Machine-learning estimates, not calculations

The As-Lu pair (As_O–Lu_Hf) in monoclinic HfO₂ (space group P2₁/c, monoclinic) was studied in estimated HSE (remark: shallow levels aren't counted), where its transition level ε(2+/4+) measured from the VBM equals 1.94 eV. The Ge-Ni pair (Ge_Si–Ni_Si) in zircon (ZrSiO₄) was studied in ML-predicted HSE (remark: shallow levels aren't counted), where its transition level ε(2−/−) measured from the VBM equals 2.89 eV. Within ML-predicted HSE, the Si-Cl pair (Si_Cd–Clᵢ) in zinc-blende CdTe (space group F4̄3m, cubic) (remark: shallow levels aren't counted) is found to have a transition level ε(+/3+) measured from the VBM of 0 eV. Within ML-predicted HSE, the Fe-Hf pair (Fe_Ga–Hf_Ga) in β-Ga₂O₃ (remark: shallow levels aren't counted) is found to have a transition level ε(0/+) measured from the VBM of 3.24 eV. The As-Sc pair (As_O–Sc_Zn) in zincite (ZnO) was studied in ML-predicted HSE (remark: shallow levels aren't counted), where its transition level ε(+/2+) measured from the VBM equals 0.45 eV. The Ba-Cu pair (Ba_Hf–Cu_Si) in hafnon (HfSiO₄) was studied in ML-estimated HSE (remark: shallow levels aren't counted), where its transition level ε(−/0) measured from the VBM equals 1.5 eV. The Si-Ta pair (Si_La–Ta_La) in A-La₂O₃ was studied in surrogate HSE (remark: shallow levels aren't counted), where its transition level ε(+/3+) measured from the VBM equals 4.35 eV. Within ML-estimated HSE, the Zn-vacancy pair (Zn_La–V_La) in rhombohedral LaAlO₃ (space group R3̄c, rhombohedral) (remark: shallow levels aren't counted) is found to have a transition level ε(−/0) measured from the VBM of 0.58 eV.